Properties predicted by machine learning for known or invented materials:

When Ge39Sb29Se32 glass (at.%) is calculated with ML-r2SCAN with HSE06's shift (remark: a learned potential made the glass; this method failed a lab check), the predicted Tauc gap is 0.40 eV.
When a native hafnium interstitial (Hf_i) in Y2HfO5 (space group Pnma, #62) (Δμ at the growth limit of lowest defect ΔHf) is calculated with ML-r2SCAN with HSE06 band edges (remark: further charges may be stable), the ΔHf (EF = E_VBM + Eg/2) is -0.34 eV.